Properties predicted by machine learning for real and hypothetical materials (not simulated directly)

Task: estimate the ML-HSE06 hybrid DFT result for Mg on Cu's site in YCuTe2 (space group P3m1) (remark: further charges may be stable).
Answer: transition level above valence band (0/-1) 1.27 eV

Q: What does ML-r2SCAN meta-GGA give for the (101) facet of NiPTa (space group Pnma)?
A: The work function is 4.43 eV.

Task: estimate the ML-r2SCAN+rVV10 with HSE06 band edges result for monolayer MoTe2/AuAl2 (111) (remark: this method failed a lab check).
Answer: electron barrier 0.54 eV

Task: estimate the ML-HSE06 + spin-orbit coupling result for the Cd0.8125Zn0.1875Se/Ga0.875In0.125P heterojunction, strained to GaP (001) (remark: this method failed a lab check).
Answer: hole barrier from the first layer into the second -0.04 eV

Task: estimate the ML-r2SCAN meta-GGA result for a dilute Mo solute in Fe (space group Fm-3m).
Answer: heat of solution from its element 0.43 eV

Task: estimate the ML-r2SCAN+rVV10 result for As2GeSSc4 (space group P2/m).
Answer: plasma frequency 2.61 eV

Task: estimate the ML-RPBE result for the (110) facet of Se4Zr5 (space group I4/m).
Answer: adsorption energy of Cl by RPBE -1.73 eV

Task: estimate the ML-r2SCAN+rVV10 with HSE06 band edges result for Cu3Au(111) on YVO4(100) (zircon structure).
Answer: electron barrier 0.42 eV